Surrogate-model predictions

surrogate r2SCAN+rVV10 gives the La(001)/MgAl₂O₄(001) interface (remark: this method failed a lab check: a work of adhesion's change between two substrates) an ideal work of separation of 0.72 J m-2.